A fitted model's guesses for possibly hypothetical materials.

When a (010)-oriented In1 Ir1 O1 surface (No. 14) is calculated with ML-r2SCAN, the surface energy is 1.1 J/m².